Machine-learning estimates, not calculations

compound & functional & remark & work of separation [J m-2] \\
\hline
cubic K2SiF6(111)/tetragonal AgLaOS(001) & ML-estimated r²SCAN+rVV10 & - & 0.39 \\
monoclinic Zn2V2O7(110)/monoclinic LaNbO4(22-1) & ML-estimated r²SCAN+rVV10 & - & 1.65 \\
tetragonal Zr3Te(110)/bcc Na(110) & ML-estimated r²SCAN+rVV10 & - & 1.14 \\
A15 Cr3Si(111)/orthorhombic Al4CO4(010) & ML-estimated r²SCAN+rVV10 & this method failed a lab check: work of separation & 1.66 \\
Pm-3m LaMg(111) on C2/c Ta2O5(100) & ML-estimated r²SCAN+rVV10 & this method failed a lab check: work of separation & 1.81 \\
orthorhombic LaRh(010)/rhombohedral MoB2(01-12) & ML-estimated r²SCAN+rVV10 & - & 2.37 \\
Pm-3m TiTc(100) on R-3m Sb2Te2Se(0001) & ML-estimated r²SCAN+rVV10 & this method failed a lab check: work of separation & 2.02 \\
trigonal Ti3O(0001)/cubic BaNbO3(111) & ML-estimated r²SCAN+rVV10 & - & 2.88 \\
fcc Pb(100)/tetragonal TaMoN(001) & ML-estimated r²SCAN+rVV10 & - & 1.13 \\
tetragonal LaOBr(001)/orthorhombic CaZrO3(010) & ML-estimated r²SCAN+rVV10 & - & 0.5 \\
hexagonal NiAs(10-10)/monoclinic NbTe2(10-1) & ML-estimated r²SCAN+rVV10 & - & 0.56 \\
orthorhombic ScAlO3(100)/orthorhombic SrGd2O4(001) & ML-estimated r²SCAN+rVV10 & - & 1.77 \\